Neural-network predictions for known or invented materials (not first-principles results).

CoNaO$_{2}$ in Pna2$_{1}$ | ML-r²SCAN+U | gap slope with pressure -11 meV/GPa
AlCuBaSi$_{2}$ in I$\bar{4}$m2 | ML-DFT (r2SCAN) | resistivity times mean free path 37.9 ×10⁻¹⁶ Ω m²